ML estimates:

ML-r2SCAN and r2SCAN+rVV10 gives Sn3O4 (No. 5) a low-frequency dielectric constant of 12.3. ML-r2SCAN0 predicts that H16C3Se3N20O8 (No. 167) has a low-frequency dielectric constant of 4.47. ML-HSEsol gives Al2ZrO5 (No. 63) a low-frequency dielectric constant of 14.3. ML-HSEsol gives Nb2Co2InBi (No. 122) a low-frequency dielectric constant of 35.4. ML-r2SCAN and r2SCAN+rVV10 gives Li2Ca2AsP (Amm2) a low-frequency dielectric constant of 15.7. ML-r2SCAN meta-GGA predicts that Na2Si2O5 (No. 4) has a low-frequency dielectric constant of 5.06. ML-r2SCAN meta-GGA gives Ba8PbO13 (No. 12) a low-frequency dielectric constant of 25.7. ML-r2SCAN meta-GGA gives SrPbSeO6 (No. 149) a low-frequency dielectric constant of 11.0. ML-r2SCANh gives Sr2Ta2O7 (No. 63) a low-frequency dielectric constant of 47.3. ML-r2SCAN and HSE06 gives SnBr2F2 (No. 139) a low-frequency dielectric constant of 7.1. ML-r2SCAN and r2SCAN+rVV10 gives LiCuMn3Te4 (No. 33) a low-frequency dielectric constant of 8.9. ML-r2SCAN meta-GGA gives BaPtF6 (No. 163) a low-frequency dielectric constant of 6.51. ML-r2SCAN and HSE06 gives IrNb(PO4)3 (No. 1) a low-frequency dielectric constant of 9.5. ML-r2SCAN meta-GGA gives BaSi2Ag4WO10 (No. 188) a low-frequency dielectric constant of 13.5. ML-r2SCANh predicts that SrV6O16 (Cm) has a low-frequency dielectric constant of 33.1. ML-r2SCAN meta-GGA predicts that NaH2AsO4 (No. 6) has a low-frequency dielectric constant of 5.47. ML-r2SCAN+U and HSE06 gives Mg2SiO4 (No. 9) a low-frequency dielectric constant of 6.51. ML-r2SCAN meta-GGA gives PbY2S4 (Cmcm) a low-frequency dielectric constant of 41.5. ML-r2SCAN meta-GGA predicts that LaBiAs2I (No. 15) has a low-frequency dielectric constant of 19.9. ML-HSE06 hybrid DFT predicts that Ba2Ra2Nb2O9 (No. 9) has a low-frequency dielectric constant of 40.0. ML-r2SCAN meta-GGA predicts that BaZnTaN3 (No. 63) has a low-frequency dielectric constant of 51.3. ML-r2SCAN meta-GGA gives Ga2Sn(InO3)2F2 (No. 141) a low-frequency dielectric constant of 12.6. ML-r2SCAN meta-GGA predicts that CrAsO4 (Imma) has a low-frequency dielectric constant of 7.7. ML-r2SCAN meta-GGA gives Na5Ho4Si4O16F (No. 82) a low-frequency dielectric constant of 11.3. ML-r2SCAN+D4 predicts that SiSb4O8 (No. 160) has a low-frequency dielectric constant of 13.5. ML-r2SCAN meta-GGA predicts that BaSr2SnH2F16 (No. 2) has a low-frequency dielectric constant of 7.2. ML-r2SCAN meta-GGA gives Pb2MnO5 (No. 12) a low-frequency dielectric constant of 22.2. ML-r2SCAN meta-GGA gives PrY2B3S3O6 (No. 36) a low-frequency dielectric constant of 11.6. ML-r2SCAN meta-GGA predicts that Ba3Sc2IrO9 (Immm) has a low-frequency dielectric constant of 31.5. ML-r2SCAN and PBEsol+U predicts that Ag2TiSnS4 (P21/c) has a low-frequency dielectric constant of 27.6. ML-r2SCAN and r2SCAN+rVV10 predicts that UP2S7 (No. 70) has a low-frequency dielectric constant of 8.2. ML-r2SCAN meta-GGA gives SnMgF6 (No. 9) a low-frequency dielectric constant of 4.86.